Estimates from a network trained on simulations for known or invented materials (not simulated directly):

ML-r2SCAN with HSE06 band edges run on Er5Ga3/In2AsP(001) stack (remark: this method failed a lab check; 4f levels left out) finished: electron Schottky barrier = -0.3 eV
ML-r2SCAN+rVV10 with HSE06 band edges run on C2/c YNbO4(010) on C2/m Zn2V2O7(110) finished: valence band offset (film relative to the substrate) = -0.4 eV